ML-r2SCAN+rVV10 with HSE06 band edges predicts that monolayer InSe on Zr(0001) (remark: this method failed a lab check) has a Schottky barrier Φn of 1.0 eV.
ML-r2SCAN+rVV10 with HSE06 band edges gives the Ir (100)–single-layer WS2 interface (remark: this method failed a lab check) a Schottky barrier Φn of 0.9 eV.
ML-r2SCAN+rVV10 with HSE06 band edges gives monolayer PdSe2 on Mg(10-10) (remark: this method failed a lab check) a Schottky barrier Φn of 0.8 eV.
ML-r2SCAN+rVV10 with HSE06 band edges predicts that monolayer InSe on PdTe2 (remark: this method failed a lab check) has a Schottky barrier Φn of 0.7 eV.
ML-r2SCAN+rVV10 with HSE06 band edges gives the ZrN (100)–single-layer Bi2Te3 interface (remark: this method failed a lab check) a Schottky barrier Φn of -0.9 eV.
ML-r2SCAN+rVV10 with HSE06 band edges predicts that the Tl (10-10)–single-layer WS2 interface (remark: this method failed a lab check) has a Schottky barrier Φn of 0.3 eV.
ML-r2SCAN+rVV10 with HSE06 band edges gives monolayer arsenene on Re(0001) (remark: this method failed a lab check) a Schottky barrier Φn of 0.7 eV.
ML-r2SCAN+rVV10 with HSE06 band edges gives the PtTe–single-layer PbI2 interface (remark: this method failed a lab check) a Schottky barrier Φn of 0.6 eV.